Estimates, from a fitted model

Columns: ML-estimated total thermal conductivity [W/m·K]; ML-estimated heat of formation [eV atom⁻¹]; ML-estimated Debye temperature θ_D [K]; ML-estimated average atomic volume [Å³]; ML-estimated bulk modulus [GPa]
CaRhSb2 is 11.6, -0.77, 247, 23.4, 77
Na1.28YAg1.72Cl6 is 0.479, -1.80, 176, 25.1, 24
Al0.51Ga0.49N is 47.3, -1.21, 751, 10.92, 210
RbSe2Co is 2.00, -0.74, 197, 26.7, 30
YbMg0.6Sc1.4Sb2 is 1.68, -1.01, 247, 25.9, 58
LiS is 2.45, -1.14, 401, 16.98, 32
cubic Cd0.71Hg0.29Te (No. 216) is 1.34, -0.40, 150, 33.4, 40
Ba3Sb2 is 0.95, -1.19, 158, 42.0, 29
Zr2Cu3S7 is 1.49, -1.08, 287, 19.33, 61
cubic Ge0.896Sn0.0996Te (No. 225) is 1.43, -0.20, 218, 27.6, 37
AlTe3Si is 1.24, -0.37, 190, 29.3, 32
BaMg3Br8 is 0.76, -1.99, 171, 29.9, 21
ScTe0.04Se0.96 is 9.9, -1.86, 330, 20.4, 90
KNa9O5 is 3.59, -1.43, 456, 14.93, 49
K2Al2As3 is 2.40, -0.70, 249, 26.5, 32
AgBr0.05Cl0.95 is 0.67, -0.65, 157, 21.7, 43
Eu2AgAu3 is 22.3, -0.65, 159, 23.6, 61
GaClO is 6.4, -1.89, 280, 18.45, 32
YCd3NiAs7 is 1.44, -0.38, 246, 21.6, 74
Rb4Sb2Br7Cl3 is 0.351, -1.41, 136, 35.5, 13
CaBe2Sb2 is 7.3, -0.43, 320, 21.7, 57
NaTlI2 is 0.369, -1.01, 115, 37.2, 14
BaCr4Te7 is 1.04, -0.62, 202, 26.6, 44
As1.12Pt0.49Ir0.49Sb0.9 is 6.0, -0.50, 318, 19.65, 160
La3TlBi6Te12Se2 is 0.59, -0.70, 163, 33.2, 38
CuSbGa2 is 34.8, -0.12, 269, 20.6, 67
Mg2Ge0.28Si0.72 is 4.00, -0.27, 541, 21.4, 54
SrGeCu is 20.5, -0.44, 264, 23.5, 57
hexagonal Zn1.07Cu0.0005O0.9295 (No. 186) is 33.9, -1.77, 420, 12.11, 140
Cu3NbS1.8Se2.2 is 2.82, -0.64, 264, 21.4, 42
CsZrSe3 is 0.69, -1.51, 171, 31.7, 26
BiGeO3 is 2.44, -1.54, 298, 15.01, 70